bilayer ZrI2 / ML-r2SCAN+rVV10 (remark: this method failed a lab check) / W_sep 0.250 J/m^2